ML estimates for known or invented materials (not first-principles results)

Calculations on an orthorhombic Ti9Se2(010)/orthorhombic Nb5B6(010) junction with ML-r²SCAN+rVV10 (remark: this method failed a lab check) yield a work of separation of 3.50 J/m².
With ML-r²SCAN, we obtain for crystalline Mo3WN4 on amorphous Al2O3 (remark: a learned potential made the glass; this method failed a lab check) an effective work function of 4.26 eV.
With ML-r²SCAN+rVV10, we obtain for Ga2SbAs [I-42d] (temperature: 300) a mean lattice thermal conductivity with one isotope of each element at 300 K by the Boltzmann equation in r2SCAN of 23.6 W/(m K).
Calculations on Ag_i diffusion in Ag2NiSnS4 (silver nickel tin sulfide) [Pmn2_1] (ion charge: 1, path: the easiest) with ML-HSE06 on a learned potential's paths yield a migration barrier of 0.15 eV.
Calculations on the (010) surface of Cr4O2SeS [Pm] (from the bulk band edges) with ML-HSE06 yield an ionization energy of 5.23 eV.
With ML-r²SCAN with HSE06 band edges, we obtain for In on c-BN(110) (remark: this method failed a lab check) an electron barrier of 2.02 eV.
With ML-r²SCAN, we obtain for a neutral missing Pd atom (VPd) in Pd9Cu2Sb (palladium copper antimonide) [P4/mmm] (Pd-rich conditions) a formation energy of 0.82 eV.
With ML-r²SCAN, we obtain for the (10-14) surface plane of TiTa2C (titanium tantalum carbide) [R-3m] a work function of 4.24 eV.
Calculations on an orthorhombic ScGe(010)/cubic Si(111) junction, fit 4 with ML-r²SCAN+rVV10 (remark: this method failed a lab check) yield a work of separation of 2.16 J/m².
Calculations on intermetallic LuPd12In3 [P4/mmm] with ML-r²SCAN yield a formation energy of -0.58 eV/atom.
With ML-r²SCAN, we obtain for Co9Se6S2 [Fm-3m] a bulk modulus of 82 GPa.
With ML-r²SCAN, we obtain for intermetallic CaAg4Al6 [P-6m2] a formation energy of -0.13 eV/atom.
With ML-PBEsol, we obtain for Sm3Lu4Bi6P [P-31m] a phonon-limited resistivity at 300 K of 34.7 μΩ cm.
Calculations on the junction between GaSb0.3125As0.6875 and In0.3125Al0.6875As0.875P0.125, strained to GaAs (110) with ML-HSE06 + spin-orbit coupling (remark: this method failed a lab check) yield an electron barrier from the first layer into the second of -0.01 eV.
Calculations on C38H30CuN4O4 [P-1] with ML-r²SCAN+rVV10 yield a predicted band gap of 1.62 eV.
Calculations on hexagonal TaB2(10-12) on an orthorhombic Ag2SO4(001) substrate with ML-r²SCAN+rVV10 with HSE06 band edges (remark: this method failed a lab check) yield an electron barrier of 1.02 eV.